We used a machine-learned model to estimate what the named method would give for every value below; these are not calculations or measurements. Some random noise has been added.

For the Pd(001)/TiO2(110) (rutile structure) boundary decorated with a sheet density of 1.1e15 Ti atoms per cm² (remark: this method failed a lab check: a work of adhesion's change between two substrates), the ML-predicted r2SCAN+rVV10 work of separation (relaxed, with the impurity staying on whichever surface gives the lower energy) is 3.7 J/m².
For a film of Zn(0001) on TiSi2(001) (C49 structure) with an amount of H equivalent to 1/4 ML at the interface (remark: this method has passed no lab check, and failed one on pairs that react), ML-predicted r2SCAN+rVV10 gives the film-substrate work of separation (including relaxation, with the impurity remaining on the surface where it is more stable) as 1.1 J/m².
With ML-predicted r2SCAN, the relaxed separation work (lower of the values for leaving the impurity on the film or on the substrate) for Ag(111) deposited over 14.3 atoms/nm² of F on SrO-ended cubic perovskite-type SrTiO3(001) (remark: not checked against measurements) is 1.6 J/m2.
As for the Zn(0001)-on-W-ended tungsten carbide-type WC(0001) interface carrying 0.11 ML of H (remark: not checked against measurements), the relaxed film-substrate work of separation with ML-predicted r2SCAN comes out at 2.6 J/m².
We consider Mg(0001) in contact with NbC(001) (rock salt structure) across an interface containing 1/3 ML of H (remark: this method has passed no lab check, and failed one on pairs that react), for which the ML-predicted r2SCAN+rVV10 relaxed work of separation (cost per unit area of detaching the film, with the impurity on the more favourable face) is about 1.8 J/m².
For a film of Rh(001) on β-silicon nitride-type Si3N4(0001) with a sheet density of 9.0e14 N atoms per cm² at the interface (remark: not checked against measurements), the relaxed interfacial work of separation at the ML-predicted r2SCAN level of theory is 1.5 J/m².
